Surrogate-model predictions

## β-Ga2O3 (C2/m), P on Ga's site next to interstitial Cu
surrogate HSE06 hybrid DFT results
remark: shallow levels aren't counted
E(+1/−1) - E_VBM: 4.14 eV

## α-alumina (R-3c, #167), copper atom occupying an aluminum lattice site complexed with a nitrogen atom occupying an oxygen lattice site
ML-estimated HSE06 hybrid DFT results
pair binding energy (neutral defects, positive = bound): 1.31 eV

## zinc blende ZnTe, yttrium atom occupying a zinc lattice site complexed with interstitial sodium
ML-predicted HSE06 hybrid DFT results
pair binding energy (EF = Ev + Eg/2, positive = bound): -0.17 eV

## orthorhombic disilicon dinitride oxide (Cmc21, #36), fluorine atom occupying an oxygen lattice site complexed with a lanthanum atom occupying a silicon lattice site
ML-predicted HSE06 hybrid DFT results
remark: shallow levels aren't counted
E(+1/0) - E_VBM: 0.83 eV

## wurtzite beryllium oxide, interstitial arsenic diffusion, net charge +5
estimated r2SCAN meta-GGA results
migration barrier: 3.29 eV

## rutile GeO2 (P42/mnm), S on O's site next to interstitial H
surrogate HSE06 hybrid DFT results
remark: shallow levels aren't counted
E(+3/+1) - E_VBM: 0.52 eV

## monoclinic ZrO2 (P21/c), Cl on O's site next to Cu on Zr's site
surrogate HSE06 hybrid DFT results
remark: shallow levels aren't counted
E(0/−1) - E_VBM: 1.83 eV

## wurtzite aluminum nitride (P63mc, #186), arsenic atom occupying a nitrogen lattice site complexed with an arsenic atom occupying a nitrogen lattice site
surrogate HSE06 hybrid DFT results
pair binding energy (neutral defects, positive = bound): 0.03 eV

## hexagonal gallium nitride, sulfur atom occupying a nitrogen lattice site complexed with a gallium monovacancy
estimated HSE06 hybrid DFT results
remark: shallow levels aren't counted
E(0/−1) - E_VBM: 1.5 eV

## wurtzite ZnO (P63mc), Al on Zn's site next to interstitial Co
surrogate HSE06 hybrid DFT results
pair binding energy (p-type limit, EF = Ev, positive = bound): -1.45 eV

## rock salt titanium carbide, hafnium–vacancy pair moving on the carbon sublattice
ML-predicted r2SCAN meta-GGA results
migration barrier: 4.82 eV

## A-lanthanum oxide, phosphorus atom occupying a lanthanum lattice site complexed with interstitial nitrogen
ML-HSE06 hybrid DFT results
remark: shallow levels aren't counted
E(+5/+4) - E_VBM: 1.4 eV